# Approximate values from a learned model

Q: What does ML-r2SCAN+rVV10 give for Mg7MoInSn7Ta16 (space group P1)?
A: The shear modulus G is 47.4 GPa.

Q: What does ML-r2SCAN+rVV10 give for CuGeON (space group Pmc21)?
A: The shear modulus G is 45.7 GPa.

Q: What does ML-r²SCAN give for La10TaGe3SbTe4 (space group R3)?
A: The shear modulus G is 28.9 GPa.

Q: What does ML-r²SCAN give for Pd3AgGe (palladium silver germanide) (space group Pbcm)?
A: The shear modulus G is 35.7 GPa.

Task: estimate the ML-r2SCAN+U result for ordered K1.5Li1.5FeF6 (space group C2221).
Answer: shear modulus G 21.8 GPa

Task: estimate the ML-r2SCAN+rVV10 result for CaPt4Cu intermetallic (space group Cmmm).
Answer: shear modulus G 74 GPa

Task: estimate the ML-GGA-PBEsol result for YAu3 intermetallic (space group I-4m2).
Answer: shear modulus G 31.9 GPa

Q: What does ML-r²SCAN give for Sr2MgGe2Ir3 (space group Pm-3m)?
A: The shear modulus G is 51 GPa.

Task: estimate the ML-r²SCAN result for SrCaLaBiO6 (space group P-1).
Answer: shear modulus G 56 GPa

Q: What does ML-r2SCAN+rVV10 give for Ti3CuS (space group R3m)?
A: The shear modulus G is 58 GPa.

Q: What does ML-r²SCAN give for Ca4Y4Be61Si6C3 (space group P-6m2)?
A: The shear modulus G is 114 GPa.

Task: estimate the ML-GGA-PBEsol result for ScNi2P3 (scandium nickel phosphide) (space group Pmm2).
Answer: shear modulus G 66 GPa

Task: estimate the ML-r²SCAN result for Sc6ReGe3Mo2As3 (space group Pm).
Answer: shear modulus G 66 GPa

Task: estimate the ML-r²SCAN result for YSb3Si4As16Te12 (space group P1).
Answer: shear modulus G 8.6 GPa

Q: What does ML-r2SCAN+rVV10 give for Fe3InC2O4F12 (space group Cm)?
A: The shear modulus G is 28.1 GPa.

Task: estimate the ML-r²SCAN result for BaSr2Sc6Ti6As6S3 (space group Pmmn).
Answer: shear modulus G 47.5 GPa

Q: What does ML-r²SCAN give for Y7In3Cu4Au intermetallic (space group Pnnm)?
A: The shear modulus G is 34.3 GPa.

Q: What does ML-r2SCAN+rVV10 give for LiBa2Zn16 intermetallic (space group R3m)?
A: The shear modulus G is 35.2 GPa.

Task: estimate the ML-r²SCAN result for Sr3Si4Sn5P4Au3 (space group Pmm2).
Answer: shear modulus G 30.9 GPa

Task: estimate the ML-r2SCAN+rVV10 result for PaFe3 intermetallic (space group Pm-3m).
Answer: shear modulus G 39.1 GPa

Task: estimate the ML-GGA-PBEsol result for Eu3Th3Te2AsSe12 (space group P31m).
Answer: shear modulus G 14.6 GPa

Task: estimate the ML-r²SCAN result for Mg5Rh intermetallic (space group P-62m).
Answer: shear modulus G 27.6 GPa

Q: What does ML-r²SCAN give for Ca2Ni2Ge3 (calcium nickel germanide) (space group Cmcm)?
A: The shear modulus G is 50 GPa.

Q: What does ML-r²SCAN give for Ta3PdGa2C (space group Fd-3m)?
A: The shear modulus G is 129 GPa.